Rough figures, taken from calculations and perturbed at random

According to approximate HSE06, the O_P-O_P complex in zinc-blende InP [F-43m] has a E_B (neutral) of 0.8 eV.
At the approximate r2SCAN level, the interstitial Hf atom carrying total charge +2 in GeO2 (α-quartz) (remark: The program warned of excitonic_instability at the lowest form or on the highest hop, so an electronic state may not be the lowest; At the highest saddle the closed shell isn't the lowest electronic state) shows a rate-limiting migration barrier (along [0 0 1]) of 2.02 eV.
According to approximate HSE06, a complex of C in place of one O atom and W substituting for Hf in HfZrO4 [Pc] (an ordered alloy) (remark: some electrons of C_O–W_Hf(-5) may be the host's own; some electrons of W_Hf(-3) may be the host's own) has an association energy for C_O(-2) + W_Hf(-3) → C_O–W_Hf(-5) of -0.53 eV.
At the approximate HSE06 level, a nearest-neighbor pair of a H atom at an interstitial site and a vacant O site in rock-salt MgO (remark: the atom fills the vacancy; at or just beyond a band edge in HSE06) shows a transition level above valence band (+1/-1) of 6.46 eV.
At the approximate HSE06 level, O on the N sublattice and one Li atom in place of a host Ga atom on neighbouring sites in wurtzite GaN [P63mc] shows a pair binding energy for a Fermi level at mid-gap of 1.75 eV.
At the approximate HSE06 level, N on O's site next to interstitial H in cubic Y2O3 [Ia-3] shows a binding energy (positive if they attract) (N_O(-1) + H_i(-1) → N_O–H_i(-2)) of 0.23 eV.
At the approximate HSE06 level, magnesium in place of one silicon atom beside substitutional aluminum on the silicon sublattice in β-Si3N4 shows a transition level above valence band (-1/-2) of 1.09 eV.
According to approximate HSE06, the S_C-Si_C complex in 4H-SiC [P63mc] has a position of the +1/0 level above the VBM of 2.47 eV.